## I-42d ZnSnP2(110) on I4/mmm La2O2Te(101)
ML-r2SCAN+rVV10 with HSE06 band edges results
VBO (ZnSnP2 − La2O2Te): -0.79 eV

## cubic ScN(100)/cubic RbCl(100) interface
ML-r2SCAN+rVV10 with HSE06 band edges results
VBO (ScN − RbCl): 3.82 eV

## cubic GaN(110)/rhombohedral CdCN2(01-12) interface
ML-r2SCAN+rVV10 with HSE06 band edges results
VBO (GaN − CdCN2): -0.02 eV

## Fm-3m LiF(100) on P21/m HfSe3(001)
ML-r2SCAN+rVV10 with HSE06 band edges results
VBO (LiF − HfSe3): -3.70 eV